Estimates, from a fitted model

compound | ML-estimated band-gap energy [eV]
FeSnBiO<sub>4</sub> (space group #62) = 1.64
SnTe0.98S0.02 = 0.23
Al0.9In0.1N = 4.96
Hg<sub>0.75</sub>Eu<sub>0.25</sub>Sb<sub>4</sub>S<sub>8</sub> = 1.44
Sr3Sb0.0318Bi1.0282N0.97O0.05 = 0.87
Na<sub>2</sub>AgSbS<sub>3</sub> = 2.13
La<sub>2</sub>Ge<sub>2</sub>Te<sub>6.65</sub>Se<sub>0.35</sub> = 0.49
Na<sub>3</sub>Nd<sub>14</sub>Ru<sub>6</sub>Se<sub>28.8</sub>O<sub>7.2</sub> = 0.60